# Machine-learning estimates for materials that may not exist (not simulated directly)

At the ML-HSE06 level, F on S's site in CuInS2 [P-4m2] (remark: further charges may be stable) shows a transition level above valence band (+1/0) of 1.12 eV. According to ML-r2SCAN+rVV10 with HSE06 band edges, zinc(0001) on lithium phosphate (110) (lithiophosphate structure) has an electron barrier of 4.59 eV. At the ML-HSE06 level, Zn_i in magnesium zinc oxide (Mg2ZnO3) [Imm2] (remark: further charges may be stable) shows a transition level above valence band (+1/0) of 3.78 eV. According to ML-r2SCAN, the Er-Mn-Cu compound Er4MnCu3 [Pmm2] (remark: 4f levels left out) has a predicted band gap of 0.00 eV. At the ML-r2SCAN level, TiNi2Ga on ZnTe(001) shows an interface energy of 0.82 J/m². According to ML-r2SCAN, the interface between Ba3Tl and a-SiO2 (remark: a learned potential made the glass; this method failed a lab check) has an effective work function of 2.79 eV. According to ML-r2SCAN+rVV10, niobium indium molybdenum sulfide (NbIn3Mo4S12) [Pmc21] has a shear modulus of 26.7 GPa. According to ML-r2SCAN+rVV10, Ca2SnSe3 [Immm] has a shear modulus of 32.6 GPa. According to ML-r2SCAN with HSE06 band edges, a ScCo/cadmium selenide (10-10) stack (remark: this method failed a lab check) has an electron barrier of -0.31 eV. According to ML-r2SCAN, a Cr3Ge/6H-SiC(0001) stack has an interface energy of 2.49 J/m². According to ML-r2SCAN, cobalt ruthenium phosphide (CoRuP) [Pnma] has a shear modulus of 106 GPa. According to ML-r2SCAN, aluminum tantalum oxide (Al3TaO7) [P-1] has a shear modulus of 114 GPa. At the ML-r2SCAN+rVV10 level, a vanadium nitride (100)/lead selenide (100) junction (remark: this method failed a lab check) shows a work of separation of 0.74 J/m². According to ML-r2SCAN, a neutral Ir vacancy in CaTi2Ir2 [I4/mmm] (Ir-rich) has a formation energy of 3.45 eV. According to ML-r2SCAN, Pb3Sr on amorphous HfO2 (remark: a learned potential made the glass) has a unrelaxed work of separation of 1.48 J/m². According to ML-HSE06, Na6K2Co5MnW6O28 [Cm] has a predicted band gap of 2.56 eV. According to ML-HSE06 with spin-orbit coupling where it matters, over all directions, zinc indium tin arsenide (ZnIn2SnAs4) [C2/c] has an electron effective mass of 0.052 electron masses. According to ML-r2SCAN+rVV10, amorphous Zn59S25Sn16 oxide (remark: a learned potential made the glass) has a Young's modulus of 80 GPa. At the ML-r2SCAN level, the Mn-Co-Ga compound MnCo5Ga2 [P4/mmm] shows a plasma frequency of 5.08 eV. At the ML-r2SCAN+rVV10 level, calcium lanthanum actinium telluride (CaLa3Ac2Te6) [C2/m] shows a plasma frequency of 3.62 eV. At the ML-r2SCAN+rVV10 with HSE06 band edges level, cubic strontium zirconate (110) with a tungsten mononitride (0001) overlayer (remark: this method failed a lab check) shows an electron barrier of 0.94 eV. At the ML-r2SCAN+rVV10 with HSE06 band edges level, an indium phosphide (110)/indium antimonide (111)A heterostructure shows a valence offset (film less substrate) of -0.83 eV. According to ML-r2SCAN+rVV10, amorphous Zr82La18 oxide (remark: a learned potential made the glass) has a formation energy of -3.70 eV/atom. At the ML-r2SCAN with HSE06 band edges level, Va_Al in aluminium orthovanadate [Cmcm] (remark: further charges may be stable) shows a transition level above valence band (0/-1) of 1.37 eV.